Approximate values from a learned model for possibly hypothetical materials.

Within ML-r2SCAN+rVV10, P63/mmc V2AlC(0001) on Pm-3m YPt3(111), fit 4 is found to have a shortest distance across of 2.51 Å.
Within ML-r2SCAN+rVV10, WC (10-10) (P-6m2) grown on TiO (20-1) (C2/m) is found to have a shortest distance across of 2.06 Å.
Within ML-r2SCAN+rVV10, Sr3V2O8 (01-12) (R-3m) grown on Y2MoO6 (010) (C2/c), fit 2 is found to have a shortest distance across of 2.24 Å.
Zn2SnO4 (001) (Imma) [spinel (100)] grown on InP (100) (F-43m), fit 3 was studied in ML-r2SCAN+rVV10, where its shortest distance across equals 2.06 Å.
P2/c ScNbO4(010) on Fm-3m LiCl(100), fit 2 was studied in ML-r2SCAN+rVV10, where its shortest distance across equals 1.96 Å.
RuS2 (100) (Pa-3) grown on PtTe2 (0001) (P-3m1) was studied in ML-r2SCAN+rVV10, where its shortest distance across equals 2.77 Å.
Within ML-r2SCAN+rVV10, PbTe (100) (Fm-3m) grown on SrTiO3 (100) (Pm-3m) is found to have a shortest distance across of 2.60 Å.
PdAs2 (110) (Pa-3) grown on Ge (110) (Fd-3m), fit 3 was studied in ML-r2SCAN+rVV10, where its shortest distance across equals 2.39 Å.
SrS2 (112) (I4/mcm) grown on CaTiSiO5 (100) (P21/c) was studied in ML-r2SCAN+rVV10, where its shortest distance across equals 2.42 Å.
Within ML-r2SCAN+rVV10, NiSb2 (010) (Pnnm) grown on ThS2 (001) (Pnma) is found to have a shortest distance across of 2.48 Å.
CoSn2 (100) (I4/mcm) grown on CoAsS (120) (Pca21) was studied in ML-r2SCAN+rVV10, where its shortest distance across equals 2.38 Å.
Within ML-r2SCAN+rVV10, NaCl (100) (Fm-3m) grown on W (110) (Im-3m) is found to have a shortest distance across of 2.66 Å.